Surrogate-model predictions

CuAu-I ordered In$_{0.5}$Ga$_{0.5}$As (P$\bar{4}$m2, No. 115), Re–Sr defect pair ($\mathrm{Re_{In}}$–$\mathrm{Sr_{Ga}}$), alloy in an ordered configuration
functional: surrogate HSE
remark: shallow levels aren't counted
transition level above valence band (+1/0): 0.39 eV

wurtzite GaN (P63mc), As on N's site next to La on Ga's site
functional: estimated HSE
binding energy (positive if they attract) (Fermi level at mid-gap): -0.29 eV

InP, N–Si defect pair ($\mathrm{N_{P}}$–$\mathrm{Si_{P}}$)
functional: ML-estimated HSE
binding energy (positive if they attract) (Fermi level at mid-gap): 0.08 eV

2H-S$_{2}$W (P6$_{3}$/mmc, No. 194), Mg–O defect pair ($\mathrm{Mg_{W}}$–$\mathrm{O_{S}}$)
functional: surrogate HSE
remark: shallow levels aren't counted
transition level above valence band (-2/-3): 1.14 eV

α-Al2O3 (R-3c), Mg on Al's site next to interstitial Co
functional: ML-estimated HSE
binding energy (positive if they attract) (between neutral defects): 6.71 eV

GaP, Ge–Ta defect pair ($\mathrm{Ge_{Ga}}$–$\mathrm{Ta_{Ga}}$)
functional: ML-predicted HSE
remark: shallow levels aren't counted
transition level above valence band (+3/+2): 0.47 eV

AlN, Sc–Sr defect pair ($\mathrm{Sc_{Al}}$–$\mathrm{Sr_{Al}}$)
functional: surrogate HSE
binding energy (positive if they attract) (Fermi level at the conduction band's bottom): 0 eV

SnO2 (P42/mnm), S migration by the interstitial mechanism, rutile, charge 0
functional: ML-r²SCAN
migration barrier: 0.74 eV

C (Fd-3m), Au on C's site next to Be on C's site
functional: ML-predicted HSE
binding energy (positive if they attract) (Au_C(0) + Be_C(-1) → Au_C–Be_C(-1)): 4.49 eV

alpha-quartz GeO$_{2}$ (P3$_{1}$21, No. 152), Mn–Zr defect pair ($\mathrm{Mn_{Ge}}$–$\mathrm{Zr_{Ge}}$)
functional: ML-predicted HSE
binding energy (positive if they attract) (Mn_Ge(+1) + Zr_Ge(0) → Mn_Ge–Zr_Ge(+1)): 0.33 eV

diamond cubic Si (Fd-3m), interstitial Co next to interstitial Ni
functional: estimated HSE
remark: shallow levels aren't counted
transition level above valence band (+1/0): 1.02 eV

α-quartz SiO2 (P3221), interstitial Fe next to interstitial Na
functional: ML-estimated HSE
binding energy (positive if they attract) (Fe_i(+2) + Na_i(+1) → Fe_i–Na_i(+3)): -1.72 eV